Calculated results with some random noise added

According to approximate HSE06, Al on Ti's site next to a vacancy of O in anatase TiO2 in I41/amd (remark: the host may rearrange around Al_Ti(+1)) has a binding energy (positive if they attract) (Fermi level at the host's own trapped hole's level) of 0.36 eV.
At the approximate HSE06 level, a H interstitial defect paired with an O self-interstitial in hexagonal La2O3 in No. 164 shows a binding energy (positive if they attract) (between neutral defects) of 2.01 eV.
At the approximate HSE06 level, a Na atom occupying a Zn lattice site paired with a Na atom occupying a Zn lattice site in cubic SZn shows a binding energy (positive if they attract) (Na_Zn(-1) + Na_Zn(-1) + 2 h⁺ → Na_Zn–Na_Zn(0)) of 1.8 eV.
At the approximate HSE06 level, Zn on Al's site next to a vacancy of N in wurtzite AlN in P63mc shows a binding energy (positive if they attract) (Zn_Al(-1) + v_N(-1) → Zn_Al–v_N(-2)) of -0.06 eV.
At the approximate HSE06 level, S on O's site next to W on Hf's site in monoclinic HfO2 in P21/c (remark: some electrons of S_O–W_Hf(-4) may be the host's own; some electrons of W_Hf(-3) may be the host's own; a level of S_O–W_Hf may be missing) shows a binding energy (positive if they attract) (S_O(-1) + W_Hf(-3) → S_O–W_Hf(-4)) of 1.41 eV.
At the approximate HSE06 level, a Be atom occupying a Ga lattice site paired with an In atom occupying a Ga lattice site in β-Ga2O3 shows a binding energy (positive if they attract) (between neutral defects) of 0.22 eV.
At the approximate HSE06 level, an As atom occupying a Si lattice site paired with a Si vacancy in zincblende GeSi in No. 216 (alloy with ordered site occupancy) (remark: As_Si–v_Si(-3) can rearrange into a lower defect) shows a binding energy (positive if they attract) (Fermi level at the conduction band's bottom) of 0.9 eV.
At the approximate HSE06 level, a C atom occupying an Al lattice site paired with a La atom occupying an Al lattice site in alpha-Al2O3 in No. 167 shows a binding energy (positive if they attract) (C_Al(-1) + La_Al(0) → C_Al–La_Al(-1)) of 0.97 eV.
According to approximate HSE06, a F atom occupying an O lattice site paired with a Hf atom occupying an Al lattice site in rhombohedral AlLaO3 in No. 167 has a binding energy (positive if they attract) (F_O(+1) + Hf_Al(+1) → F_O–Hf_Al(+2)) of -0.53 eV.
According to approximate HSE06, a Cl atom occupying a S lattice site paired with a N atom occupying a S lattice site in 2H-S2W in No. 194 has a binding energy (positive if they attract) (between neutral defects) of 1.51 eV.
According to approximate HSE06, a Mg atom occupying a Ti lattice site paired with a Sr vacancy in tetragonal O3SrTi in No. 140 (remark: sensitive to the host's soft mode; the perfect host can distort, which the reference lacks; Mg_Ti–v_Sr(-4) may not be converged) has a binding energy (positive if they attract) (Mg_Ti(-2) + v_Sr(-2) → Mg_Ti–v_Sr(-4)) of -0.17 eV.
At the approximate HSE06 level, a F atom occupying an O lattice site paired with a H interstitial defect in wurtzite BeO shows a binding energy (positive if they attract) (F_O(+1) + H_i(-1) → F_O–H_i(0)) of 2.17 eV.
According to approximate HSE06, a N atom occupying an O lattice site paired with a Sr atom occupying a Hf lattice site in hafnium zirconium oxide (HfZrO4) in No. 7 (alloy with ordered site occupancy) has a binding energy (positive if they attract) (Fermi level at mid-gap) of -0.8 eV.
According to approximate HSE06, As on Si's site next to Se on Si's site in diamond cubic Si in Fd-3m has a binding energy (positive if they attract) (between neutral defects) of 0.59 eV.
According to approximate HSE06, an In atom occupying a Zn lattice site paired with a Li atom occupying a Zn lattice site in zincblende SeZn has a binding energy (positive if they attract) (Fermi level at mid-gap) of 0.2 eV.
According to approximate HSE06, B on the N site paired with a Mg atom occupying a B lattice site in h-BN in No. 194 has a binding energy (positive if they attract) (B_N(0) + Mg_B(-1) → B_N–Mg_B(-1)) of 2.28 eV.